Machine-learning estimates, not calculations

{"compound": "Fd-3m Ge(110) on R-3m KNdS2(0001)", "method": "ML-estimated r2SCAN+rVV10", "separation work [J m⁻²]": 0.34}
{"compound": "cubic CdS(110) on rhombohedral RbSmS2(10-14)", "method": "ML-estimated r2SCAN+rVV10", "separation work [J m⁻²]": 0.64}
{"compound": "cubic HoTl(100) on β-SiB3(110)", "method": "ML-estimated r2SCAN+rVV10", "remark": "this method failed a lab check: work of separation", "separation work [J m⁻²]": 3.44}
{"compound": "cubic SrS(100) on hexagonal WS2(0001)", "method": "ML-estimated r2SCAN+rVV10", "separation work [J m⁻²]": 0.32}
{"compound": "cubic Nb3Al2C(110) on face-centered cubic Pd(110)", "method": "ML-estimated r2SCAN+rVV10", "separation work [J m⁻²]": 4.89}
{"compound": "orthorhombic NbB(010) on cubic HoTe(100)", "method": "ML-estimated r2SCAN+rVV10", "separation work [J m⁻²]": 2.25}
{"compound": "body-centered cubic Nb(100) on hexagonal Nb5N6(10-10)", "method": "ML-estimated r2SCAN+rVV10", "separation work [J m⁻²]": 4.01}
{"compound": "antifluorite Rh2P(111) on cubic GaP(110)", "method": "ML-estimated r2SCAN+rVV10", "remark": "this method failed a lab check: work of separation", "separation work [J m⁻²]": 1.62}
{"compound": "Pnma NiGe(101) on R3m KNO3(11-20)", "method": "ML-estimated r2SCAN+rVV10", "remark": "this method failed a lab check: work of separation", "separation work [J m⁻²]": 0.68}
{"compound": "Fm-3m DyH2(111) on P-6m2 MoP(10-10)", "method": "ML-estimated r2SCAN+rVV10", "separation work [J m⁻²]": 2.46}
{"compound": "face-centered cubic Au(100) on full-Heusler Co2FeAl(110)", "method": "ML-estimated r2SCAN+rVV10", "separation work [J m⁻²]": 3.35}
{"compound": "TiAl(101) on YPO4(100) (zircon structure)", "method": "ML-estimated r2SCAN+rVV10", "remark": "this method failed a lab check: a work of adhesion's change between two substrates", "ideal work of separation (W_sep) [J m⁻²]": 0.98}
{"compound": "hexagonal Tb(0001) on tetragonal CoPt(001)", "method": "ML-estimated r2SCAN+rVV10", "separation work [J m⁻²]": 4.85}
{"compound": "P6/mmm YGa2(11-20) on C2/m Ni3Sn4(20-1)", "method": "ML-estimated r2SCAN+rVV10", "separation work [J m⁻²]": 2.21}
{"compound": "hexagonal MgTe(11-20) on cubic K2Pt(110)", "method": "ML-estimated r2SCAN+rVV10", "separation work [J m⁻²]": 0.58}
{"compound": "body-centered cubic Nb(110) on hexagonal Zr3Al3C5(0001)", "method": "ML-estimated r2SCAN+rVV10", "separation work [J m⁻²]": 2.99}